Calculated results with some random noise added

A vacancy left by a missing N atom directly beside O occupying one N site in hexagonal GaN was studied in approximate HSE06, where its defect-pair binding energy for O_N(+1) + v_N(+3) → O_N–v_N(+4) equals -1.14 eV. One Ga atom in place of a host Zr atom immediately neighbouring a single Ta atom replacing Zr in monoclinic ZrO2 was studied in approximate HSE06, where its binding energy (positive if they attract) (Ga_Zr(-1) + Ta_Zr(0) → Ga_Zr–Ta_Zr(-1)) equals -0.14 eV.